Estimates for ideal, clean interfaces

{"formula": "Pb(111)/BaWO₄(101) (scheelite structure) interface", "xc": "ML-estimated r2SCAN+rVV10", "remark": "this method failed a lab check: a work of adhesion's change between two substrates", "ideal work of separation [J/m^2]": 0.4}
{"formula": "VB₂(101̄2) [P6/mmm] on top of Zr₂InN(0001) [P6₃/mmc]", "xc": "ML-estimated r2SCAN+rVV10", "ideal work of separation [J/m^2]": 4.4}
{"formula": "Re(0001) [P6₃/mmc] on top of Ta₃AlC₂(0001) [P6₃/mmc]", "xc": "ML-estimated r2SCAN+rVV10", "ideal work of separation [J/m^2]": 5.6}
{"formula": "ScNi₂(100) [Fd3̄m] on top of PdGa(100) [P2₁3]", "xc": "ML-estimated r2SCAN+rVV10", "ideal work of separation [J/m^2]": 3.3}
{"formula": "Cmcm ZrSi(001) on I4/mmm Ca4P2O(101)", "xc": "ML-estimated r2SCAN+rVV10", "remark": "this method failed a lab check: work of separation", "ideal work of separation [J/m^2]": 1.2}
{"formula": "KAuO₂(001) [Pmmm] on top of CaSO₄(001) [Cmcm]", "xc": "ML-estimated r2SCAN+rVV10", "ideal work of separation [J/m^2]": 0.3}
{"formula": "Im-3m W(110) on Pnma Sr2Sn(001)", "xc": "ML-estimated r2SCAN+rVV10", "remark": "this method failed a lab check: work of separation", "ideal work of separation [J/m^2]": 2}
{"formula": "GaF₃(0001) [R3̄c] on top of NaBiO₃(0001) [R3̄]", "xc": "ML-estimated r2SCAN+rVV10", "ideal work of separation [J/m^2]": 0.4}
{"formula": "CoSn₂(110) [I4/mcm] on top of Os(101̄1) [P6₃/mmc]", "xc": "ML-estimated r2SCAN+rVV10", "ideal work of separation [J/m^2]": 3.9}
{"formula": "ZrB₁₂(111) [Fm3̄m] on top of Li₃Sb(111) [Fm3̄m]", "xc": "ML-estimated r2SCAN+rVV10", "remark": "this method failed a lab check: work of separation", "ideal work of separation [J/m^2]": 1.9}
{"formula": "In(110) [I4/mmm] on top of Pt₃Te₄(0001) [R3̄m]", "xc": "ML-estimated r2SCAN+rVV10", "ideal work of separation [J/m^2]": 0.7}
{"formula": "SrMg₂As₂(0001) [P3̄m1] on top of Sb₂S₃(100) [Pnma]", "xc": "ML-estimated r2SCAN+rVV10", "ideal work of separation [J/m^2]": 0.4}
{"formula": "V(100) [Im3̄m] on top of Pt₂Ge(101̄1) [P6̄2m]", "xc": "ML-estimated r2SCAN+rVV10", "ideal work of separation [J/m^2]": 5}
{"formula": "HgPo(110) [Fm3̄m] on top of Mn₅Ge₃(101̄0) [P6₃/mcm]", "xc": "ML-estimated r2SCAN+rVV10", "ideal work of separation [J/m^2]": 1.5}
{"formula": "AgInSe₂(110) [I4̄2d] on top of MnO₂(100) [P4₂/mnm]", "xc": "ML-estimated r2SCAN+rVV10", "ideal work of separation [J/m^2]": 0.8}
{"formula": "Cu₆Sn₅(001) [C2/c] on top of Ir(100) [Fm3̄m]", "xc": "ML-estimated r2SCAN+rVV10", "ideal work of separation [J/m^2]": 4}